Approximate values from a learned model for known or invented materials (not calculations):

Calculations on the (001) surface of Na14Mn7AsO16 (space group P2_1/c) with ML-r2SCAN+rVV10 yield a valence band maximum below the vacuum level of 2.71 eV.
With ML-HSE06 + spin-orbit coupling, we obtain for Al0.4375Ga0.5625As/GaAs0.875Sb0.125 on Al0.4375Ga0.5625As0.5625Sb0.4375(110) (remark: this method failed a lab check) a CBO (GaAs0.875Sb0.125 relative to Al0.4375Ga0.5625As) of -0.38 eV.
Calculations on M'-DyTaO4 with ML-r2SCAN (remark: 4f levels left out) yield an estimated bandgap energy of 4.61 eV.
Calculations on Ca5SnTe2S11 (space group C2/c) with ML-HSE06 yield an estimated bandgap energy of 1.96 eV.
Calculations on Pt(111) on V-ended VB2(0001) (aluminium diboride structure) with ML-r2SCAN+rVV10 (remark: this method failed a lab check) yield a work of separation of 5.94 J m-2.
Calculations on PoCrAsO6 (space group P4_2nm) with ML-r2SCAN+U yield an enthalpy of formation of -1.52 eV/atom.
Calculations on a Li atom occupying a Zn lattice site in ordered Cd0.5Zn0.5Te (space group I-42d) with an ML model of the study of a defect (r2SCAN+rVV10, against HSE06's band edges) (remark: further charges may be stable) yield a defect formation energy for a midgap Fermi level, minimized over the allowed atomic chemical potentials of -0.02 eV.
With ML-HSE06, we obtain for Cd4SeTe3 (space group R3m) an estimated bandgap energy of 1.25 eV.
Calculations on Hf3Ni8Cu (space group R3m) with ML-r2SCAN yield a ħω_p of 2.61 eV.
Calculations on the germanium(100)–MoNi4 interface with ML-r2SCAN with HSE06 band edges (remark: this method failed a lab check) yield a Schottky barrier height for electrons of 0.59 eV.
Calculations on antisite H on the S sublattice in C12H26S2 (space group P-1) with ML-r2SCAN+rVV10 with HSE06 band edges (remark: further charges may be stable) yield an E(+1/0) - E_VBM of 0.99 eV.
With ML-r2SCAN, we obtain for K2PuF6 (space group Immm) a mh* of 27.5 m0.
With ML-r2SCAN+rVV10 with HSE06 band edges, we obtain for the I4_1/a hafnium germanate (001)/Pnma yttrium scandate (110) heterojunction a VBO (HfGeO4 relative to YScO3) of -0.92 eV.
With ML-r2SCAN+rVV10 with HSE06 band edges, we obtain for the F-43m zinc sulfide (110)/Pmn2_1 copper zinc silicon sulfide (010) heterojunction a VBO (ZnS relative to Cu2ZnSiS4) of -0.85 eV.
With ML-r2SCAN, we obtain for the (10-10) surface of NiSb (space group P63/mmc) a r2SCAN-calculated hydrogen adsorption energy ΔE_H of -0.29 eV.
Calculations on amorphous Lu–Y–O–N (43.2 at.% Lu, 2.3 at.% Y, 27.3 at.% O and 27.3 at.% N) with ML-r2SCAN (remark: a learned potential made the glass) yield a dielectric constant κ (static) of 18.4.
With ML-r2SCAN+rVV10, we obtain for the (21-31) surface of KScTe2 (space group R-3m) a valence band maximum below the vacuum level of 4.43 eV.
Calculations on Y2CuPdO6 (space group P2_1/c) with ML-r2SCAN+U yield a rigidity modulus of 63 GPa.
Calculations on BaSrCaMnO4 (space group P-1) (at 300 K) with ML-r2SCAN yield an isotopically pure lattice thermal conductivity of 2.36 W/(m·K).
Calculations on the (110) surface of Ta2RuAu (space group Fm-3m) with ML-r2SCAN yield a specific surface energy of 1.71 J m-2.
Calculations on ZnSc2TiN4 (space group Pmc2_1) with ML-DD-r2SCANH with spin-orbit coupling yield an estimated bandgap energy of 2.64 eV.
Calculations on Zr4Pt7Zn5 (space group P-43m) with ML-r2SCAN+rVV10 yield an enthalpy of formation of -0.86 eV/atom.
Calculations on interstitial Be in Be3ZnTe4 (space group I-42m) (in the growth that favours it most) with ML-r2SCAN+rVV10 with HSE06 band edges (remark: further charges may be stable) yield an energy of defect formation with the Fermi level at the gap centre of 3.35 eV.
With ML-r2SCAN+rVV10, we obtain for I4/mmm hafnium dihydride (101) grown on Pm-3m lead titanate (110) (remark: this method failed a lab check) a work of separation of 2.05 J m-2.